Machine-learning estimates, not calculations

Pnma SrZrO₃(010) on top of Fdd2 Sr₃P₄(100) | estimated r2SCAN+rVV10 | work of separation 0.9 J/m²
R-3c LaCuO3(01-12) on P63mc PbI2(0001) [4H polytype] | estimated r2SCAN+rVV10 (remark: this method failed a lab check: work of separation) | work of separation 0.4 J/m²
P6₃/mmc WSe₂(0001) on top of Pnma Ca₃SiO(110) | estimated r2SCAN+rVV10 | work of separation 0.6 J/m²
Fd3̄m LiZn(111) on top of P4/mmm CuAu(001) | estimated r2SCAN+rVV10 | work of separation 2.7 J/m²
Pnnm FeSe₂(010) on top of P4₂/mnm Bi₂MgO₆(110) | estimated r2SCAN+rVV10 | work of separation 1.3 J/m²
Fm-3m BaF2(111) on F-43m ZnS(100) | estimated r2SCAN+rVV10 | work of separation 0.7 J/m²
P4/mmm TiAl(101) on Fd-3m Mg2GeO4(111) | estimated r2SCAN+rVV10 (remark: this method failed a lab check: work of separation) | work of separation 3.2 J/m²
Pnnm Pd₂B(110) on top of Pnma Ca₃SiO(001) | estimated r2SCAN+rVV10 (remark: this method failed a lab check: work of separation) | work of separation 2.4 J/m²
P2/c Lu₂WO₆(001) on top of F4̄3m ZnTe(110) | estimated r2SCAN+rVV10 | work of separation 0.6 J/m²
I4/mcm TiSb2(112) on P-62m Pd2Ge(11-21) | estimated r2SCAN+rVV10 | work of separation 2 J/m²
Pm-3m ZrRu(110) on Fm-3m YB12(110) | estimated r2SCAN+rVV10 | work of separation 4.4 J/m²
Pa3̄ PdSb₂(111) on top of P6₃/mmc Be(0001) | estimated r2SCAN+rVV10 | work of separation 2.4 J/m²
Pm3̄m LaSn₃(110) on top of Pm3̄m TaIr₃(111) | estimated r2SCAN+rVV10 | work of separation 2.9 J/m²
P6/mmm YGa₂(101̄1) on top of I4/mmm MoSi₂(101) | estimated r2SCAN+rVV10 | work of separation 2.4 J/m²
P4/mbm Ta₃B₂(110) on top of P4/nmm SrHBr(001) | estimated r2SCAN+rVV10 (remark: this method failed a lab check: work of separation) | work of separation 0.6 J/m²
P6₃/mcm Zr₅Al₃C(101̄0) on top of P6₃/mmc Zr(0001) | estimated r2SCAN+rVV10 | work of separation 3.3 J/m²
Pnma IrGe(101) on top of P4₂/mnm MgH₂(110) | estimated r2SCAN+rVV10 (remark: this method failed a lab check: work of separation) | work of separation 1.4 J/m²
I4/mmm NbPd₃(112) on top of P6₃/mmc Ta₄AlC₃(0001) | estimated r2SCAN+rVV10 | work of separation 4.5 J/m²
Fddd Sc2Se3(001) on R-3 TiNb3O6(10-11) | estimated r2SCAN+rVV10 | work of separation 1.2 J/m²
I4/mcm Ta₅Si₃(110) on top of C2/m SrBi₂O₄(100) | estimated r2SCAN+rVV10 (remark: this method failed a lab check: work of separation) | work of separation 1.6 J/m²
Cmcm HfGe2(021) on Pm-3m YPd3(110) | estimated r2SCAN+rVV10 | work of separation 3.3 J/m²
P6₃/mmc CuS(0001) on top of P2₁/m ZrTe₃(001) | estimated r2SCAN+rVV10 | work of separation 0.8 J/m²
R3̄ MgPdF₆(011̄2) on top of Pmc2₁ AlInN₂(010) [wurtzite (10-10)] | estimated r2SCAN+rVV10 | work of separation 1.3 J/m²
P3₁21 Te(101̄0) on top of Pm3̄m LaAlO₃(110) | estimated r2SCAN+rVV10 | work of separation 0.4 J/m²
P2₁/c Co₂Al₉(101) on top of P3̄m1 Ta₂C(0001) | estimated r2SCAN+rVV10 | work of separation 4.5 J/m²
Pnma SrRuO₃(010) on top of Pm3̄m ThRh₃(100) | estimated r2SCAN+rVV10 | work of separation 4.8 J/m²
Pbcn FeAl3Si2(001) on Pm-3m CsCl(110) | estimated r2SCAN+rVV10 (remark: this method failed a lab check: work of separation) | work of separation 0.6 J/m²
Pm-3m TiIr3(110) on Fd-3m YPt2(110) | estimated r2SCAN+rVV10 | work of separation 4.7 J/m²
Pm3̄m BaNbO₃(111) on top of P3̄m1 Co₂AlSi₂(0001) | estimated r2SCAN+rVV10 | work of separation 2.7 J/m²
Imm2 Cu₂SnTe₃(010) on top of Fd3̄m NdPt₂(110) | estimated r2SCAN+rVV10 | work of separation 1.7 J/m²
P6₃/mmc WS₂(0001) on top of P6₃/m LaBr₃(101̄0) | estimated r2SCAN+rVV10 | work of separation 0.2 J/m²
I4₁md NbAs(103) on top of Pm3̄m YMg(110) | estimated r2SCAN+rVV10 | work of separation 2.5 J/m²